Estimates, from a fitted model

For each compound: ML-estimated volume per atom [Å³]; ML-estimated highest optical phonon frequency [cm⁻¹]; ML-estimated melting point T_m [K]; ML-estimated enthalpy of formation [eV/atom]; ML-estimated bulk modulus [GPa]
C30H23IO3: 10.4 3371 509 0.00 9.9
IrCl11O3: 24 845 305 -0.40 10.0
La21Ru8Bi7C12: 24 632 1532 -0.62 75
SrSF4: 15.6 636 762 -2.9 39.5
Cs3Nb4F15: 17.0 567 1045 -3.1 35.6
SbH9SC3Br4: 16.3 2918 415 -0.25 9.2
KFe2P5O16 [Pc]: 13.3 1278 1137 -2.3 47.9
Ba2Pb2GdMg3O8: 15.2 611 1673 -2.7 98
Fe2VHO5: 10.4 1682 1383 -1.8 117
Na5CoClO2: 18.6 518 1108 -1.5 34.3
BaSc2S4: 23 373 1828 -2.3 71